compound  theory  remark  estimated Tauc gap energy E_T [eV]
Ge0.17Sb0.67S0.16 glass  ML-r²SCAN with HSE06's shift  a learned potential made the glass; this method failed a lab check  0.27
amorphous Zn67Mg33 oxide  ML-r²SCAN with HSE06's shift  a learned potential made the glass; this method failed a lab check  2.57
amorphous Si26Sb11Zn3S60  ML-r²SCAN with HSE06's shift  a learned potential made the glass; this method failed a lab check  2.17
Mg0.86Bi0.14O1.07 glass  ML-r²SCAN with HSE06's shift  a learned potential made the glass; this method failed a lab check  3.49
amorphous Zr65Al35 oxide  ML-r²SCAN with HSE06's shift  a learned potential made the glass; this method failed a lab check  5.26
Si0.54Bi0.46O1.77 glass  ML-r²SCAN with HSE06's shift  a learned potential made the glass; this method failed a lab check  4.17
amorphous Te64Ta30Pt6 oxide  ML-r²SCAN with HSE06's shift  a learned potential made the glass; this method failed a lab check  3.68
Sb0.34Te0.18Se0.48 glass  ML-r²SCAN with HSE06's shift  a learned potential made the glass; this method failed a lab check  1.06
Ge0.56Si0.08Te0.36 glass  ML-r²SCAN with HSE06's shift  a learned potential made the glass; this method failed a lab check  0.44
amorphous Si80Y20 oxynitride with 50% N  ML-r²SCAN with HSE06's shift  a learned potential made the glass; this method failed a lab check  4.73
Mg0.5Ge0.33S0.17 glass  ML-r²SCAN with HSE06's shift  a learned potential made the glass; this method failed a lab check  1.59
Ge0.23As0.11Se0.66 glass  ML-r²SCAN with HSE06's shift  a learned potential made the glass; this method failed a lab check  1.70